Wherever a method is named below, the value is a machine-learned estimate of what it would give, not a calculation or measurement. Some random noise has been added.

The predicted pair stabilization energy (energy saved by combining two neutral defects into a neutral complex) for the nearest-neighbour configuration of an interstitial Fe atom and Cr occupying one Al site in AlN, using ML-predicted HSE06, is 0.6 eV.
[ML-predicted r2SCAN] The interfacial dopant segregation energy for interstitial W at the PtSn/Si(110) interface (remark: an idealized interface) is -1.4 eV.
Modelling Sb substituting for Ge at the interface between Zr5Ge3 and Ge(110) (remark: an idealized interface) with ML-predicted r2SCAN, one finds that the best-site segregation energy (interface minus semiconductor interior) is about -0.9 eV.
Result for the complex formed when the Pt_i defect joins a vacancy decorated with four Mg on adjacent substitutional sites in Si, ML-predicted HSE06 level, capture energy (drop in energy on adding one neutral interstitial to the neutral cluster): about 2.7 eV.
Property: pair binding energy (neutral charge states, negative if unbound); system: the Zr_i defect next to a vacancy on the As sublattice in GaAs; ML-predicted HSE06 value: about 2.33 eV.
The binding energy (neutral pair relative to its separate neutral parts, positive if bound) for a single Ag atom replacing Ca and the Zn interstitial in adjacent positions in the CaF2 lattice, according to ML-predicted HSE06, is 7.5 eV.
The ML-predicted r2SCAN+rVV10 relaxed work of separation (impurity left on the energetically preferred surface) for Ta(110)/bixbyite-type Sc2O3(110) with 1.2e15 atoms/cm² of B between film and substrate (remark: this method failed a lab check: a work of adhesion's change between two substrates) is 2.1 J/m2.
For an overlayer of Na(110) on Ru-ended caesium chloride-type RuSi(111) with 8.2 atoms/nm² of B at the buried interface (remark: this method has passed no lab check, and failed one on pairs that react), ML-predicted r2SCAN+rVV10 gives the work of separation as about 1.6 J/m2.
For reference, the ML-predicted HSE06 neutral complex binding energy for a complex of Cl on the S sublattice and one Ge atom in place of a host W atom at nearest-neighbour separation in bulk 2H-WS2 is 1.42 eV.
Applied to Pt at an interstitial site located at the Si(110)/Pb boundary (remark: an idealized interface), ML-predicted r2SCAN gives the dopant segregation energy as -2.1 eV.
